Output of a DFT surrogate for materials that may not exist (not simulated directly).

Formula, Space group, Theory, Predicted band gap [eV]
Ti4CO4, "P-3, #147", ML-r2SCAN+rVV10, 0.00
Y3Au6Zn, "P21/m, #11", ML-r2SCAN, 0.00
Hf6GeGa2, "P-62m, #189", ML-r2SCAN, 0.00
K2LiEuSi2O7, "R3m, #160", ML-r2SCAN, 0.56